MgF₂(110) covered by SrTiN₂(001)
functional: ML-r²SCAN+rVV10
remark: this method failed a lab check
work of separation: 0.5 J/m^2